* Hf4SiN2 (Cmcm): ML-r²SCAN reflectance (650 nm) 54 %
* MnRhIrSn (F-43m): ML-r²SCAN reflectance (650 nm) 48 %
* La3In7 (Cc): ML-r²SCAN reflectance (650 nm) 62 %
* W2O4(AsO4) (P212121): ML-r²SCAN+U reflectance (650 nm) 16 %
* Sc5Ga2As2 (Cmce): ML-r²SCAN reflectance (650 nm) 45 %
* NdSr6Ge6 (P6/mmm): ML-r²SCAN reflectance (650 nm) 43 %
* ZrCoGe (P-62m): ML-r²SCAN reflectance (650 nm) 52 %
* U2V9Mo10C12 (Amm2): ML-r²SCAN reflectance (650 nm) 58 %
* Sn3Zn2 (Aem2): ML-r²SCAN reflectance (650 nm) 67 %
* CaY2Rh2 (P4/mbm): ML-r²SCAN reflectance (650 nm) 54 %
* Nb2BC2 (I4/mmm): ML-r²SCAN reflectance (650 nm) 51 %
* In3Ga9Cu4Ni3Ir6Au2 (R-3m): ML-r²SCAN reflectance (650 nm) 58 %
* Cr2IrGa (Immm): ML-r²SCAN reflectance (650 nm) 53 %
* CaGa2SnSi (I4mm): ML-r²SCAN reflectance (650 nm) 57 %
* Y2Ir3Si (P63/mmc): ML-r²SCAN reflectance (650 nm) 53 %
* NbZnPt (P-62m): ML-r²SCAN reflectance (650 nm) 61 %
* Ca2Cu3Ag (P63/mmc): ML-r²SCAN reflectance (650 nm) 71 %
* Sn3Bi2Se6 (P-3): ML-r²SCAN+rVV10 reflectance (650 nm) 46 %
* SrCuSi3 (I4mm): ML-r²SCAN reflectance (650 nm) 54 %
* La3Co7C2 (R-3m): ML-r²SCAN reflectance (650 nm) 55 %
* Sr2Pd5Sb5 (Pmmm): ML-r²SCAN reflectance (650 nm) 51 %
* Y3MgPd2CuAl2 (Amm2): ML-r²SCAN reflectance (650 nm) 56 %
* Y3CuZn2 (Cmmm): ML-r²SCAN reflectance (650 nm) 48 %
* Ra4Rh2N (I4/mmm): ML-r²SCAN reflectance (650 nm) 44 %